Formula & Space group & Case & Method & Remark & Result \\
\hline
amorphous Hf51Ta32Mg17 oxide & - & - & ML-r2SCAN+rVV10 & a learned potential made the glass & density 8.3 g/cm³ \\
Ag3VSe4 & P-43m & - & ML-r2SCAN+rVV10 & - & hole mass 0.7 m_e \\
GaSb/InGaP (In content 87.5%) heterostructure (substrate: InP(001)) & - & - & ML-HSE06 + SOC & this method failed a lab check & hole barrier from the first layer into the second 1.2 eV \\
NiHf2O5 & Cmcm & - & ML-r2SCAN+U and HSE06 & - & static permittivity 13 \\
SrMg4O5 & C2/m & Sr interstitial, at the chemical potential limit most favorable to the defect & ML-r2SCAN with HSE06 band edges & further charges may be stable & formation energy with Fermi level in mid gap 5.6 eV \\
1L SnSe in contact with Sn(100) & - & - & ML-r2SCAN+rVV10 with HSE06 band edges & this method failed a lab check & electron barrier 0.7 eV \\
C5H7Cl3N2 & P2_1/c & - & ML-r2SCAN+rVV10 & - & hole mass 6 m_e \\
C19H19FeN & P2_1 & - & ML-r²SCAN & - & energy of formation 0.0 eV per atom \\
Y6AsTe3S2 & C2/m & - & ML-r2SCAN+rVV10 & - & estimated band gap 0.0 eV \\
bismuth vanadate & I4_1/a & Cl on the O site & ML-HSE & further charges may be stable & transition level above valence band (+1/0) 1.9 eV \\
As2Te3 & P-31c & (2-1-11) surface & ML-RPBE & - & adsorption energy of C by RPBE 4.6 eV \\
melt-quenched amorphous Sn0.9In0.1O1.95 & - & - & ML-r²SCAN & a learned potential made the glass & static dielectric constant 15 \\
TiN(001)/CuAlO2(01−12) & - & - & ML-r2SCAN+rVV10 with HSE06 band edges & - & electron barrier 1.0 eV \\
4H-SiC(0001)–Cu3Se2 interface & - & - & ML-r²SCAN & - & interface energy 1.5 J/m² \\
melt-quenched amorphous P54Te46 & - & - & ML-r2SCAN+rVV10 & a learned potential made the glass & density 4.5 g/cm³ \\
1L WSi2N4 in contact with Ca2N & - & - & ML-r2SCAN+rVV10 & - & unrelaxed work of separation 0.8 J/m² \\
(110)-oriented Tl3Y2PuSe6 surface & C2/m & - & ML-r²SCAN & - & ionization potential 4.6 eV \\
(113)-oriented AcPt5Si surface & P4/mmm & - & ML-r²SCAN & - & work function 4.1 eV \\
1L SnS2 in contact with Ag(100) & - & - & ML-r2SCAN+rVV10 with HSE06 band edges & this method failed a lab check & electron barrier 0.1 eV \\
melt-quenched amorphous Te73Ga20In7 & - & - & ML-r2SCAN with HSE06's shift & a learned potential made the glass; this method failed a lab check & estimated Tauc gap 0.7 eV \\
HfCo2Si2 & P4/nmm & - & ML-r²SCAN & - & resistivity at 300 K 34 μΩ cm \\
Dy2Y3Zn23Cu9 & Pnma & - & ML-r²SCAN & - & shear modulus 48 GPa \\
melt-quenched amorphous Te60Ge26Ga14 & - & - & ML-r2SCAN+rVV10 & a learned potential made the glass & formation energy -0.1 eV/atom \\
crystalline ReTi on amorphous Al2O3 & - & - & ML-r²SCAN & a learned potential made the glass; this method failed a lab check & effective work function 4.2 eV \\